# Output of a DFT surrogate for materials that may not exist (not simulated directly)

Nb3In2Ag9Se2S13 [P-1], interstitial Ag, in the growth that favours it most by ML-r2SCAN+rVV10 with HSE06 band edges (remark: further charges may be stable) -> midgap formation energy 0.5 eV
BiFe₂Sb [P4/mmm] by ML-r²SCAN -> estimated band gap 0.0 eV